Surrogate-model predictions

When aluminum antimonide (110)/CdZnTe2(100) [zincblende (110)] is calculated with ML-estimated r²SCAN+rVV10, the ideal work of separation (W_sep) is 1.13 J m-2.
When tantalum dioxide (100)/niobium monoboride (111) is calculated with ML-estimated r²SCAN+rVV10, the ideal work of separation (W_sep) is 2.59 J m-2.
When Ti3B4(001)/dicobalt silicide (101) is calculated with ML-estimated r²SCAN+rVV10, the ideal work of separation (W_sep) is 4.65 J m-2.
When YGe(111)/gallium germanium telluride (0001) is calculated with ML-estimated r²SCAN+rVV10 (remark: this method failed a lab check: work of separation), the ideal work of separation (W_sep) is 0.54 J m-2.
When P-4m2 HgCdTe2(001) [zincblende (100)] on P4/nmm LaOBr(001) is calculated with ML-estimated r²SCAN+rVV10, the ideal work of separation (W_sep) is 0.17 J m-2.
We ran ML-estimated r²SCAN+rVV10 on calcium(100)/lanthanum monotelluride (100) and found that its ideal work of separation (W_sep) is 0.73 J m-2.
We ran ML-estimated r²SCAN+rVV10 on CuZn(110) on Si3N4(0001) (β-silicon nitride structure) (remark: this method failed its lab check) and found that its separation work is 1.37 J m-2.
We ran ML-estimated r²SCAN+rVV10 on Rb2PtS2(001)/barium peroxide (001) and found that its ideal work of separation (W_sep) is 0.38 J m-2.